Approximate values from a learned model for real and hypothetical materials:

[ML-r2SCAN+rVV10] Na(110)/W₂C(111) (ζ-Fe2N type) interface (remark: this method failed a lab check): W_sep = 1.5 J/m^2
[ML-r2SCAN+rVV10] Bi(0001)/TiSi₂(111) (C49 structure) interface (remark: this method failed a lab check): W_sep = 0.7 J/m^2